Estimates for ideal, clean interfaces

compound; theory; remark; result
P63/mmc PtSb(10-10) on P4/mmm Ba2Nb5O9(001); estimated r²SCAN+rVV10; -; work of separation (WoS) 1.17 J m⁻²
cubic YH2(111)/fcc Al(100) stack; estimated r²SCAN+rVV10; -; work of separation (WoS) 1.51 J m⁻²
tetragonal GeO2(110)/cubic AgBr(110) stack; estimated r²SCAN+rVV10; -; work of separation (WoS) 0.52 J m⁻²
P63/mmc PtSn(10-10) on I4mm BaSrTi2O6(110) [perovskite (100)]; estimated r²SCAN+rVV10; this method failed a lab check: work of separation; work of separation (WoS) 0.97 J m⁻²
tetragonal ZrO2(101)/cubic RbCl(110) stack; estimated r²SCAN+rVV10; -; work of separation (WoS) 0.57 J m⁻²
hexagonal Co(0001)/orthorhombic IrSi(010) stack; estimated r²SCAN+rVV10; -; work of separation (WoS) 3.95 J m⁻²
tetragonal KrF2(112)/orthorhombic YCuS2(100) stack; estimated r²SCAN+rVV10; -; work of separation (WoS) 1.8 J m⁻²
cubic Cu3Au(100)/rock-salt NdS(100) stack; estimated r²SCAN+rVV10; -; work of separation (WoS) 1.74 J m⁻²
cubic ScPd3(100)/tetragonal Zr3Te(100) stack; estimated r²SCAN+rVV10; -; work of separation (WoS) 3.26 J m⁻²
fcc Pt(110)/monoclinic SrGa4O7(001) stack; estimated r²SCAN+rVV10; this method failed a lab check: work of separation; work of separation (WoS) 2.04 J m⁻²
trigonal SrMg2As2(0001)/orthorhombic MgB4(100) stack; estimated r²SCAN+rVV10; -; work of separation (WoS) 1.18 J m⁻²
tetragonal MnPd(110)/cubic LaH2(110) stack; estimated r²SCAN+rVV10; -; work of separation (WoS) 1.91 J m⁻²
L12 NbIr3(110)/fcc Al(100) stack; estimated r²SCAN+rVV10; -; work of separation (WoS) 5.5 J m⁻²
P21 AsS2(100) on C2/m As2Te3(100); estimated r²SCAN+rVV10; -; work of separation (WoS) 0.31 J m⁻²
β-Ta2N(10-10)/cubic LuMg(110) stack; estimated r²SCAN+rVV10; -; work of separation (WoS) 3.38 J m⁻²
rock-salt NdS(100)/cubic HoTl(110) stack; estimated r²SCAN+rVV10; -; work of separation (WoS) 1.17 J m⁻²
tetragonal Sm2O2Te(102)/tetragonal Sr2ZnN2(001) stack; estimated r²SCAN+rVV10; -; work of separation (WoS) 1.01 J m⁻²
Cmcm Pd3S(001) on Pnnm CuSe2(101); estimated r²SCAN+rVV10; -; work of separation (WoS) 1.71 J m⁻²
tetragonal FePt(001)/trigonal SrSb2O6(11-20) stack; estimated r²SCAN+rVV10; this method failed a lab check: work of separation; work of separation (WoS) 2.97 J m⁻²
tetragonal SrGa4(112)/tetragonal CdSiAs2(101) stack; estimated r²SCAN+rVV10; this method failed a lab check: work of separation; work of separation (WoS) 0.92 J m⁻²
AgMg(110)–Ta2O5(110) (B-type pentoxide structure) interface; estimated r²SCAN+rVV10; this method failed a lab check: a work of adhesion's change between two substrates; interfacial cleavage energy 1.32 J m⁻²
cubic LuS(100)/cubic PdCu3(100) stack; estimated r²SCAN+rVV10; -; work of separation (WoS) 2.69 J m⁻²
Sr(001)–Li3PO4(010) (lithiophosphate structure) interface; estimated r²SCAN+rVV10; this method failed a lab check: a work of adhesion's change between two substrates; interfacial cleavage energy 0.4 J m⁻²
tetragonal FeNi(101)/rhombohedral ScAlCO(10-11) stack; estimated r²SCAN+rVV10; this method failed a lab check: work of separation; work of separation (WoS) 2.14 J m⁻²